Formula & Space group & System & Theory & Remark & Result \\
\hline
NiMnTiO$_4$ & P4$_3$22 & - & ML-r2SCAN & - & mean electron mass 3 electron masses \\
HfMg$_5$Sc$_6$Ge$_4$ & P4/nmm & - & ML-PBEsol & - & energy of formation -0.5 eV per atom \\
Ti$_3$Cu$_3$Sb$_4$ & P3m1 & - & ML-r2SCAN+rVV10, quasi-harmonic to first order & - & mean linear thermal expansion at 300 K by r2SCAN 13 10⁻⁶/K \\
NaTaWSi$_4$O$_{14}$(100) & Pc & from the bulk band edges & ML-HSE06 & - & ionization potential 9.2 eV \\
crystalline Si deposited on a-Al$_2$O$_3$, with 4.5 interfacial O atoms per nm² & - & - & ML-r2SCAN & a learned potential made the glass; this method failed a lab check & effective work function 4.0 eV \\
Zn6HfO8 & F-43m & - & ML-r2SCAN & - & energy of formation -2.0 eV per atom \\
Ba$_2$Na$_2$Sr$_2$Ti$_3$O$_{11}$ & P2$_1$/c & neutral O vacancy (V$_{\mathrm{O}}$), O-rich & ML-r2SCAN & - & defect formation energy 6.0 eV \\
MoNiIr & Imm2 & - & ML-r2SCAN & - & shear modulus 135 GPa \\
amorphous Ge-Sr-Al-O (cation ratio Ge:Sr:Al = 40:31:29) & - & - & ML-r2SCAN & a learned potential made the glass & formation energy -2.8 eV/atom \\
La$_{16}$TiRh$_{15}$(100) & Fm$\bar{3}$m & - & ML-r2SCAN & - & surface energy 1.0 J/m² \\
barium dioxide (BaO$_2$) & C2/c & F at the O position (F$_{\mathrm{O}}$) & ML-r2SCAN with HSE06 band edges & further charges may be stable & transition level above valence band (+1/0) 1.1 eV \\
Ti$_3$Co$_4$Sb$_4$(101) & I$\bar{4}$2m & from the bulk band edges & ML-r2SCAN & - & ionization potential 4.6 eV \\
Ba2Ag2NiO2S2 & I4/mmm & Ag migration by the vacancy mechanism, charge: 1, path: the easiest & ML-HSE06 on a learned potential's paths & - & migration barrier 0.1 eV \\
TiC (100)/1L-h-BN contact & - & - & ML-r2SCAN+rVV10 with HSE06 band edges & this method failed a lab check & electron barrier 3.1 eV \\
Ni$_2$Ru$_3$Sn(001) & P4/mmm & - & ML-RPBE & - & adsorption energy of H by RPBE -0.3 eV \\
I in Au at 650 K & - & - & ML-r2SCAN & - & free energy of segregation to grain boundaries -0.7 eV \\